A fitted model's guesses for materials that may not exist (not simulated directly).

crystal & symmetry & method & remark & result \\
\hline
amorphous Y71B23Ti6 oxide & - & ML-r2SCAN with HSE06's shift & a learned potential made the glass; this method failed a lab check & predicted Tauc gap 4.71 eV \\
stannite Cu$_{2}$BeSnS$_{4}$ & - & ML-r2SCAN+rVV10 & - & shear modulus 37.2 GPa \\
Ho$_{3}$Co$_{2}$Ge$_{3}$ & Cmcm, No. 63 & ML-GGA-PBEsol & - & shear modulus 67 GPa \\
film of YZn$_{12}$ on Si(001), with B segregation & - & ML-r2SCAN meta-GGA & - & interface energy 1.04 J/m² \\